Rough figures, taken from calculations and perturbed at random.

For Ge-vacancy-assisted migration of Ge-site As in diamond-cubic germanium (q = -2, unpaired electrons: 1) (remark: At the lowest form or the saddle a carrier is only weakly bound, and spreads over much of the supercell; The program warned of excitonic_instability at the lowest form or on the highest hop, so an electronic state may not be the lowest), the highest transition-state energy among solute hops at the approximate r2SCAN level of theory is 0.8 eV.
The table lists the approximate r2SCAN highest transition-state energy among solute hops for W-vacancy-assisted migration of W-site Sn in bcc wolfram as about 0.40 eV.
For Ti-vacancy-assisted migration of Ti-site Pt in hcp titanium, approximate r2SCAN gives the highest transition-state energy among solute hops as 0.55 eV.
Next is Ti-vacancy-assisted migration of Ti-site Si in anatase titanium(IV) oxide (q = -4), where approximate HSE06 puts the highest transition-state energy among solute hops at about 1.31 eV.
Turning to Ni-vacancy-assisted migration of Ni-site Ag in fluorite-type nickel disilicide (remark: In r2SCAN the search met a form with two or more host atoms on other elements' sites, 3.2 eV under the path's top), the approximate r2SCAN highest transition-state energy among solute hops amounts to 3.1 eV.
System: Ni-vacancy-assisted migration of Ni-site Ru in fluorite-type nickel disilicide (remark: The final single points moved r2SCAN's barrier by +0.33 eV, so it depends on the k-points, or on which electronic state a run finds; In r2SCAN the search met a form with two or more host atoms on other elements' sites, 2.3 eV under the path's top; The r2SCAN search in 96 sites also met a path whose top is at only about 3.0 eV); functional: approximate r2SCAN; highest transition-state energy among solute hops: 3.7 eV.
System: Ag migration by the vacancy mechanism in Rh (Fm-3m, fcc, on Rh's site, paired with a vacancy of Rh); functional: approximate r2SCAN; highest transition-state energy among solute hops: about 0.83 eV.
System: Zn-vacancy-assisted migration of Zn-site Li in wurtzite zinc monoxide (q = -3) (remark: The guest and the vacancy have formal charges of one sign, so they may repel, and be kept together only by the definition); functional: approximate HSE06; highest transition-state energy among solute hops: about 1.0 eV.
